Neural-network predictions for known or invented materials (not calculations).

Q: What does ML-r2SCAN+rVV10 give for orthorhombic Na₂PoCl₆ (Fddd, No. 70)?
A: The formation energy is -1.48 eV/atom.

Q: What does ML-r2SCAN give for Sc3SiC4 (Cm)?
A: The formation energy is -0.54 eV/atom.